Estimates, from a fitted model

For each compound: ML-estimated forbidden gap [eV]; ML-estimated shear modulus [GPa]
Sr0.7Ba0.3O = 4.87, 49.6
BaZnGeS4 = 3.55, 19.8
Ge0.1Ti0.9S3 = 0.98, 24.1
K0.6Rb2.4CeBr6 = 3.17, 6.8
Cs3Nb2PO11 = 3.65, 20.0
Mn0.77Zn0.23GeN2 = 2.69, 75
GeS0.91Se0.09 = 1.55, 22.1
Li2Zn2Te3 = 2.40, 16.7
AgCo0.8Mg0.2O2.06 = 1.14, 47.4
TlLi2PSe4 = 2.10, 9.9
Li0.06Ag0.94AlS2 = 3.23, 20.3
Mn0.7Zn0.3Ga2Se4 = 2.47, 21.9
Rb2PdN2 = 1.26, 14.2
CaFe0.95Cr0.05SeO = 1.75, 28.2
LaBa2InSe5 = 2.31, 21.7
Sr1.2Cd1.8Ag2Ge2Se8 = 1.74, 17.5